Output of a DFT surrogate for real and hypothetical materials

ML-r2SCAN+rVV10 run on GeAsSbSe glass (atomic ratio Ge:As:Sb:Se = 34:34:27:5) (remark: a learned potential made the glass) finished: Young's modulus of elasticity = 42.6 GPa
ML-r2SCAN+rVV10 run on SbSe glass (atomic ratio Sb:Se = 14:86) (remark: a learned potential made the glass) finished: Young's modulus of elasticity = 14.0 GPa
ML-r2SCAN+rVV10 run on Ga₂₀In₁₆Al₄O₆₀ glass (remark: a learned potential made the glass) finished: Young's modulus of elasticity = 114 GPa
ML-r2SCAN+rVV10 run on amorphous Ge48Ta33Ba12La7 oxide (remark: a learned potential made the glass) finished: Young's modulus of elasticity = 67 GPa
ML-r2SCAN+rVV10 run on Sn₂₄.₃Zr₄.₇Ga₂.₇Si₂O₆₆.₂ glass (remark: a learned potential made the glass) finished: Young's modulus of elasticity = 125 GPa
ML-r2SCAN+rVV10 run on amorphous Hf89W11 oxide (remark: a learned potential made the glass) finished: Young's modulus of elasticity = 127 GPa
ML-r2SCAN+rVV10 run on amorphous Ta52As26Zr22 oxide (remark: a learned potential made the glass) finished: Young's modulus of elasticity = 84 GPa
ML-r2SCAN+rVV10 run on amorphous Co57Al41Y2 oxide (remark: a learned potential made the glass) finished: Young's modulus of elasticity = 131 GPa